Estimated by a model fitted to DFT

1. ThNi2(10-11)/TaRu(110) junction: surrogate r²SCAN+rVV10 work of separation 3.89 J/m²